# Output of a DFT surrogate (not first-principles results)

the (101̄1) hexagonal Mg₂BC surface (space group P6₃/mmc) was studied in ML-r2SCAN, where its surface energy equals 1.05 J/m².
the NbIr/AlAs(001) interface was studied in ML-r²SCAN with HSE06 band edges (remark: this method failed a lab check), where its E_c − E_F at the interface equals 0.78 eV.